* NaLi6Cu6 [Immm]: ML-DFT-HSE06 estimated band gap 0.00 eV
* amorphous Al77Sn23 oxide: ML-r2SCAN+rVV10 (remark: a learned potential made the glass) density ρ 4.24 g/cm³